Predictions of a model fitted to DFT for real and hypothetical materials

SrSn2AuF9 (space group P-4) / ML-r2SCAN / average electron effective mass: 1.0 m_e
Ga3AgAs2Se2 (space group Fmm2, #42) / ML-r2SCAN / average electron effective mass: 0.06 m_e
InK3Sb2 (space group C2/c, #15) / ML-r2SCAN+rVV10 / average electron effective mass: 0.24 m_e
Ni5Ti5Sr4Ba6O25 (space group C2/c, #15) / ML-r2SCAN+U / average electron effective mass: 2.6 m_e
NaSi3BO8 (space group C2, #5) / ML-r2SCAN / average electron effective mass: 0.5 m_e
K5Fr3F8 (space group P21) / ML-r2SCAN / average electron effective mass: 0.5 m_e
tetragonal As2O5 / ML-r2SCAN / average electron effective mass: 0.4 m_e
Y5V2O12 (space group C2/m) / ML-r2SCAN+U+rVV10 / average electron effective mass: 6 m_e